ML-r2SCAN+rVV10 gives P-6m2 MoP(10-10) on R3c BiFeO3(11-20) (remark: this method failed a lab check) a work of separation of 1.6 J/m². ML-r2SCAN+rVV10 with HSE06 band edges predicts that a film of P$\bar{6}$m2 tungsten carbide (10$\bar{1}$0) on Pn$\bar{3}$m silver oxide (110) (remark: this method failed a lab check) has an electron barrier of 0.4 eV. ML-DFT (r2SCAN) gives ordered MgTa$_{1.5}$Nb$_{1.5}$As$_6$ (P6$_3$22) an energy of formation of -0.5 eV/atom. ML-r2SCAN+rVV10 predicts that KCaAsS4 (P21/m) has an estimated band gap of 2.2 eV. ML-DFT (r2SCAN) predicts that In1 Li4 O8 Rh3 (R$\bar{3}$m) has a mean electron mass of 1.0 m_e. ML-r2SCAN with hybrid band edges gives Ti$_{0.7}$Hf$_{0.3}$O$_2$ in contact with silicon (remark: a learned potential made the glass; this method failed a lab check) an electron barrier of 0.3 eV. ML-r2SCAN+U gives As4 Ba1 Mn2 O14 (P$\bar{1}$) (remark: without LO-TO splitting) a top optical phonon of 948 cm-1. ML-r2SCAN+rVV10 with HSE06 band edges gives a film of P$\bar{6}$m2 tungsten mononitride (10$\bar{1}$2) on P4$_2$/mnm manganese dioxide (100) (remark: this method failed a lab check) an electron barrier of 0.2 eV. ML-r2SCAN+rVV10 with HSE06 band edges predicts that a film of I4/mmm zirconium trialuminide (001) on Pnma calcium manganite (100) (remark: this method failed a lab check) has an electron barrier of -0.2 eV. ML-r2SCAN+U predicts that Cr4 Cu5 Mn7 Ni1 O28 (Pm) has a bulk modulus of 186 GPa. an ML model of a dielectric-dependent hybrid with spin–orbit coupling predicts that the potassium tantalate–LaAl$_{0.5}$Y$_{0.5}$O$_3$ heterointerface on a (001) LaAl$_{0.75}$Sc$_{0.25}$O$_3$ substrate (remark: this method failed a lab check) has a hole barrier from the first layer into the second of -0.1 eV. ML-hybrid DFT (HSE06) predicts that the Fe1 La5 O16 Re3 (100) surface (P2$_1$) (from the bulk band edges) has an ionization energy of 3.4 eV. ML-HSE06 with spin–orbit coupling predicts that the germanium–Al$_{0.75}$Ga$_{0.25}$As$_{0.5625}$Sb$_{0.4375}$ heterointerface on a (110) In$_{0.45}$Ga$_{0.55}$As substrate (remark: this method failed a lab check) has an electron barrier from the first layer into the second of 0.7 eV. ML-DFT (r2SCAN) gives ordered K$_{0.4}$Rb$_2$Na$_{0.6}$InH$_6$ (Fm$\bar{3}$m) a mean electron mass of 0.6 m_e. ML-hybrid DFT (HSE06) predicts that V on Bi's site in Bi2Te3 (Pnma) (remark: further charges may be stable) has a transition level above valence band (0/-1) of 0.5 eV. ML-DFT (r2SCAN) predicts that Ga1 Mo2 Si3 (P4mm) has a plasma frequency of 3.3 eV. ML-r2SCANh gives Ca4 Ge1 Se1 Te1 (I2$_1$2$_1$2$_1$) an energy of formation of -1.5 eV/atom. ML-DFT (r2SCAN) gives the Li2 O2 Sn1 (100) surface (Immm) a surface energy of 0.3 J/m2. ML-DFT (r2SCAN) gives Ca$_4$TiH$_{20}$C$_{28}$N$_6$ (P2$_1$) (remark: without LO-TO splitting) a top optical phonon of 3312 cm-1. ML-DFT (r2SCAN) gives the O2 S1 Y2 (100) surface (Pnnm) (from the bulk band edges) an ionization energy of 5.3 eV. ML-r2SCAN+rVV10 with HSE06 band edges gives Pb(111) on LiTaO3(11−20) (lithium niobate structure) an electron barrier of 0.9 eV. ML-r2SCAN+rVV10 predicts that Hf$_{26.7}$Lu$_8$O$_{65.3}$ glass (remark: a learned potential made the glass) has a formation energy of -3.8 eV/atom. an ML model of a dielectric-dependent hybrid with spin–orbit coupling predicts that the BaHf$_{0.75}$Ti$_{0.25}$O$_3$–strontium hafnate heterointerface on a (001) PrScO$_3$ substrate (remark: this method failed a lab check) has an electron barrier from the first layer into the second of 1.6 eV. ML-HSE06 on a learned potential's paths gives copper vacancy (V$_{\mathrm{Cu}}$) diffusion in B1 Cu2 In1 Te4 (I$\bar{4}$2m) (ion charge: 1, path: the easiest) a migration barrier of 0.9 eV.